Estimates, from a fitted model

Columns: ML-estimated rigidity modulus [GPa]; ML-estimated formation enthalpy [eV/atom]; ML-estimated thermal conductivity [W/(cm K)]; ML-estimated Debye temperature Θ_D [K]
VB12, 199 -0.17 0.386 1108
Gd3Si2, 43.3 -0.80 0.0227 271
Ti3Si0.9Ge0.1C2, 141 -0.90 0.365 777
LiNi0.2Cu0.05Zn0.25Mn1.5O4, 61 -1.99 0.0349 540
cesium zinc trifluoride, 23.0 -2.86 0.0201 272
Sn2Ti, 55 -0.34 0.273 309
Ti6AlSiNi4, 71 -0.56 0.053 440
Mg3Al2Ge3O12, 85 -2.75 0.0430 665
Sr(HO)2 (P-3m1), 19.4 -2.01 0.085 335
MgC0.96P0.04O3, 65 -2.31 0.077 700
Ca0.9988Fe0.0012CO3, 34.9 -2.52 0.0242 505
Mo5SiB1.9P0.1, 146 -0.42 0.234 513
MgF1.4H0.6, 53 -2.85 0.085 664
Ti5.108Ge2.165Pt0.0291Al0.6979, 75 -0.62 0.071 447
Ce9NeY6, 16.0 -0.15 0.0469 160
Ti3Al1.1C1.7N0.1, 124 -0.84 0.307 734
Tb0.75Pr0.25Ru4Si (Cmmm), 69 -0.34 0.113 316
FeRh2O4, 51 -1.14 0.076 388
NbSn0.637Pb0.273, 66 -0.20 0.060 298
Ba0.92Ni4Sb5.5Sn6.5, 43.6 -0.32 0.173 266
SmZr2AgF12, 20.4 -3.71 0.0080 274
SrSn3, 19.5 -0.49 0.127 196
Cu6P5, 48.5 -0.14 0.161 346
V2Cl (Pn-3m), 36.4 -0.71 0.051 332
Ge2N2S, 51 -0.29 0.181 442
Ti0.92Cu0.08Si0.82, 102 -0.75 0.122 621
Bi2Si2S7 (C2/m), 17.2 -0.56 0.0103 219
Sc4AsF9, 41.7 -3.83 0.0301 447
Mn2AlN, 88 -0.59 0.122 556
Hf3Sn0.15Ge0.85C2, 121 -0.98 0.266 433
Cs3In2As3, 9.0 -0.53 0.0108 135
Ti3AlO2, 92 -2.04 0.057 593